Properties predicted by machine learning for possibly hypothetical materials (not first-principles results):

ML-r2SCAN+U run on Bi1 H5 I1 O9 P2 V1 (space group P2₁/c) finished: elastic stiffness constant C33 = 76 GPa